| Crystal | Functional | Remark | Work of adhesion (at most twice the metal's surface energy) [J/m²] |
|---|---|---|---|
| CuAu(101)–Nb2O5(111) (B-type pentoxide structure) interface | ML-r2SCAN+rVV10 | this method failed a lab check | 0.75 |
| Pd(001)–MgF2(110) (rutile structure) interface | ML-r2SCAN+rVV10 | this method failed a lab check | 0.63 |